Y2GaAlO6 (P21/c), H_i center by an ML model of the study of a defect (r2SCAN, against HSE06's band edges) (remark: further charges may be stable) -> formation energy of the defect with the Fermi level at mid-gap, under growth conditions that favour it 1.94 eV
BaSr2O3 (Immm), N_O center, growth conditions giving the lowest defect formation energy by ML-r2SCAN with HSE06 band edges (remark: further charges may be stable) -> formation energy for E_F in the middle of the band gap 1.20 eV
Cs2TlIrF6 (Fm-3m), F_i center, growth conditions giving the lowest defect formation energy by ML-r2SCAN with HSE06 band edges (remark: further charges may be stable) -> formation energy for E_F in the middle of the band gap -0.05 eV
Al2TeSe2 (Immm), interstitial C by an ML model of the study of a defect (r2SCAN+rVV10, against HSE06's band edges) (remark: further charges may be stable) -> formation energy of the defect with the Fermi level at mid-gap, under growth conditions that favour it 3.55 eV
CaSnN2 (Pna21), Ca on Sn's site, in the growth that favours it most by ML-r2SCAN with HSE06 band edges (remark: further charges may be stable) -> formation energy for E_F in the middle of the band gap 3.61 eV
AgZnPS4 (Pna21), F_S center, growth conditions giving the lowest defect formation energy by ML-r2SCAN with HSE06 band edges (remark: further charges may be stable) -> formation energy for E_F in the middle of the band gap 1.49 eV
CsSr4YAs4 (Cc), interstitial Cs, in the growth that favours it most by ML-r2SCAN with HSE06 band edges (remark: further charges may be stable) -> formation energy for E_F in the middle of the band gap 0.85 eV
Ag2SnTe2Se (Cmc21), Na_i center by an ML model of the study of a defect (r2SCAN+rVV10, against HSE06's band edges) (remark: further charges may be stable) -> formation energy of the defect with the Fermi level at mid-gap, under growth conditions that favour it 0.68 eV
boron arsenate (P3121), N_O center, growth conditions giving the lowest defect formation energy by ML-r2SCAN with HSE06 band edges (remark: further charges may be stable) -> formation energy for E_F in the middle of the band gap 4.29 eV
SrLi3Y2Cu3O6 (Fmm2), Sr_Li center, growth conditions giving the lowest defect formation energy by ML-r2SCAN with HSE06 band edges (remark: further charges may be stable) -> formation energy for E_F in the middle of the band gap 2.33 eV
HgMg2Te3 (I41/amd), Te_Mg center, growth conditions giving the lowest defect formation energy by ML-r2SCAN+rVV10 with HSE06 band edges (remark: further charges may be stable) -> formation energy for E_F in the middle of the band gap 1.45 eV
barium triselenide (P-421m), La_Ba center by an ML model of the study of a defect (r2SCAN, against HSE06's band edges, with one trapped carrier's self-interaction removed) (remark: further charges may be stable) -> formation energy of the defect with the Fermi level at mid-gap, under growth conditions that favour it 0.56 eV
MgHf2O5 (Cmcm), Y_Mg center, growth conditions giving the lowest defect formation energy by ML-r2SCAN with HSE06 band edges (remark: further charges may be stable) -> formation energy for E_F in the middle of the band gap -1.02 eV
Ag3NbS4 (P-43m), Sr_Ag center, growth conditions giving the lowest defect formation energy by ML-r2SCAN+rVV10 with HSE06 band edges (remark: further charges may be stable) -> formation energy for E_F in the middle of the band gap 2.12 eV
Ge3TiO8 (P3221), interstitial Li by an ML model of the study of a defect (r2SCAN, against HSE06's band edges, with one trapped carrier's self-interaction removed) (remark: further charges may be stable) -> formation energy of the defect with the Fermi level at mid-gap, under growth conditions that favour it -0.65 eV
C6H24I2N4O2 (P21/c), O_i center, growth conditions giving the lowest defect formation energy by ML-r2SCAN with HSE06 band edges (remark: further charges may be stable) -> formation energy for E_F in the middle of the band gap 1.72 eV